# ML estimates for possibly hypothetical materials (not first-principles results)

[ML-r2SCAN+rVV10 with HSE06 band edges] ZrSiSe contact to ML GaSe (remark: this method failed a lab check): electron Schottky barrier = 1.60 eV
[ML-r2SCAN+rVV10] Mg(0001)–Al-ended aluminium diboride-structured AlB2(10−14) interface (remark: this method failed a lab check): work of separation W_sep = 1.72 J m-2